Predictions of a model fitted to DFT for known or invented materials (not calculations):

Q: What does ML-DFT (r2SCAN) give for a (0 0 1) slab of ZrTeSe (Immm)?
A: The energy of adsorption of H<sub>2</sub>O (r²SCAN meta-GGA) is -0.5 eV.

Q: What does ML-DFT (r2SCAN) give for AgCuRuF<sub>6</sub> (P4<sub>2</sub>nm)?
A: The bulk modulus K is 76 GPa.

Task: estimate the ML-DFT (r2SCAN) result for Ca<sub>3</sub>Mg<sub>3</sub>Si<sub>10</sub>GeC<sub>8</sub> (R3).
Answer: electron band mass 0.5 m_0

Task: estimate the ML-r2SCAN+rVV10 with HSE06 band edges result for S on As's site in NaCaAs (P-6m2) (remark: further charges may be stable).
Answer: E(1+/0) - E<sub>VBM</sub> 1.4 eV

Task: estimate the ML-DFT (r2SCAN) result for Ba<sub>2</sub>(SO<sub>3</sub>)(SO<sub>4</sub>) (Cm).
Answer: optical permittivity ε<sub>opt</sub> 2.7

Task: estimate the ML-DFT (r2SCAN) result for YTa<sub>4</sub>Ti<sub>3</sub>Fe<sub>11</sub>C<sub>5</sub> (Imm2).
Answer: plasma frequency ω<sub>p</sub> 1.6 eV

Task: estimate the ML-DFT (r2SCAN) result for a-Ni–Si–H (20 at.% Ni, 47 at.% Si and 33 at.% H, 1.903 g/cm3) (remark: a learned potential made the glass).
Answer: ε<sub>s</sub> 12

Q: What does ML-HSE06 + spin-orbit coupling give for Hg0.5625Cd0.4375Se/In0.75Al0.1875Ga0.0625As0.6875Sb0.3125 on Cd0.5Mg0.5Se(110) (remark: this method failed a lab check)?
A: The valence band offset ΔE<sub>v</sub> (positive if lower in In<sub>0.75</sub>Al<sub>0.1875</sub>Ga<sub>0.0625</sub>As<sub>0.6875</sub>Sb<sub>0.3125</sub>) is -0.6 eV.

Q: What does ML-DFT (r2SCAN) give for Sc<sub>2</sub>C<sub>2</sub>S (R3m)?
A: The shear modulus μ is 77 GPa.

Q: What does ML-DFT (PBEsol) give for eta-carbide Mo<sub>4</sub>Co<sub>2</sub>C?
A: The bulk modulus K is 304 GPa.

Q: What does ML-r2SCAN+rVV10 with HSE06 band edges give for a NiSi<sub>2</sub>(111)/BaZrN<sub>2</sub>(001) Schottky contact, fit 2 (remark: this method failed a lab check)?
A: The E<sub>c</sub> − E<sub>F</sub> at the interface is 1.1 eV.

Task: estimate the ML-r2SCAN+rVV10 result for the (100) surface of Hf2ThTcGe3 (Pnma).
Answer: specific surface energy 1.9 J/m2

Task: estimate the ML-hybrid DFT (HSE06) result for Na<sub>5</sub>H<sub>3</sub>S<sub>5</sub>O<sub>14</sub> (C2/m).
Answer: predicted E<sub>gap</sub> 6.0 eV

Task: estimate the ML-r2SCAN+rVV10 result for the (100) surface of SrIrO4 (Cmc21) (from the bulk band edges).
Answer: ionisation energy 5.0 eV

Task: estimate the ML-DFT (r2SCAN) result for RbBa<sub>2</sub>Mg<sub>3</sub>SbO<sub>8</sub> (P2<sub>1</sub>2<sub>1</sub>2<sub>1</sub>).
Answer: electron band mass 0.5 m_0

Task: estimate the ML-DFT (r2SCAN) result for Y<sub>12</sub>Mg<sub>3</sub>Fe<sub>3</sub>Ag<sub>3</sub>TeSe<sub>26</sub> (P-1) (T = 300 K).
Answer: isotope-pure lattice thermal conductivity (LTC) 0.8 W/(m·K)